Surrogate-model predictions

crystal & symmetry & case & theory & remark & result \\
\hline
diamond cubic Si & - & substitutional Ti atom adjacent to a Si interstitial (Ti_Si–Siᵢ) & ML-HSE06 & shallow levels aren't counted & transition level (2+/0) above E_v 0.71 eV \\
HfO2 & P21/c & Se migration by the interstitial mechanism, monoclinic, charge 0 & estimated HSE06 & - & migration barrier 2.01 eV \\
MgO & Fm-3m & Sb on Mg's site next to interstitial H & surrogate HSE06 & shallow levels aren't counted & acceptor level (0/-) above E_v 5.94 eV \\
ZrO₂ & P4₂/nmc & Al hopping between interstitial positions, tetragonal, charge state +3 & ML-r²SCAN & - & migration barrier 2.17 eV \\
theta-Al₂O₃ & - & As-on-O substitution adjacent to a Na-on-Al substitution (AsO–NaAl) & estimated HSE06 & - & E_b (energy cost of separating the pair) for (As_O-Na_Al) (q = 0) formed from As_O (q = +1) + Na_Al (q = -1) 3.06 eV \\
HfZrO₄ & Pc & Mg-on-Hf substitution adjacent to a vacancy on the Hf sublattice (MgHf–VHf), an ordered alloy & ML-estimated HSE06 & shallow levels aren't counted & transition level (3-/4-) below E_c 3.48 eV \\
4H-SiC & - & Ge-on-Si substitution adjacent to Li at an interstitial site (Ge_Si–Liᵢ) & ML-predicted HSE06 & - & E_b (energy cost of separating the pair) for Fermi level at the valence band maximum 0.12 eV \\
h-BN & - & C-on-B substitution adjacent to a F-on-N substitution (CB–FN) & ML-HSE06 & - & E_b (energy cost of separating the pair) for (C_B-F_N) (q = +3) formed from C_B (q = +1) + F_N (q = +2) -2.45 eV \\
alpha-quartz SiO₂ & P3₂21 & F-on-O substitution adjacent to a Sc-on-Si substitution (FO–ScSi) & ML-HSE06 & shallow levels aren't counted & transition level (0/2-) above E_v 6.56 eV \\
monoclinic Ga₂O₃ & - & Sc-on-Ga substitution adjacent to a Si-on-O substitution (ScGa–SiO) & estimated HSE06 & - & E_b (energy cost of separating the pair) for (Sc_Ga-Si_O) (q = -2) formed from Sc_Ga (q = 0) + Si_O (q = -2) -0.31 eV \\
wurtzite GaN & P6₃mc & In-on-Ga substitution adjacent to Na at an interstitial site (In_Ga–Naᵢ) & ML-HSE06 & - & E_b (energy cost of separating the pair) for (In_Ga-Naᵢ) (q = +1) formed from In_Ga (q = 0) + Naᵢ (q = +1) 0.07 eV \\
Si₂N₂O & Cmc2₁ & vanadium hopping between interstitial positions, orthorhombic, charge state +1 & ML-predicted r²SCAN & - & migration barrier 0.6 eV \\
SnO₂ & P4₂/mnm & K hopping between interstitial positions, rutile, charge state +1 & estimated r²SCAN & - & migration barrier 0.42 eV \\
diamond-cubic Ge & - & H at an interstitial site adjacent to Li at an interstitial site (Hᵢ–Liᵢ) & ML-estimated HSE06 & - & E_b (energy cost of separating the pair) for (Hᵢ-Liᵢ) (q = 0) formed from Hᵢ (q = -1) + Liᵢ (q = +1) 0.92 eV \\
C & Fd-3m & Cl at an interstitial site adjacent to H at an interstitial site (Clᵢ–Hᵢ) & estimated HSE06 & shallow levels aren't counted & double donor level (2+/+) above E_v 0.02 eV \\
AlAs & F-43m & W hopping between interstitial positions, zinc-blende, charge state +1 & ML-predicted HSE06 & - & migration barrier 1.57 eV \\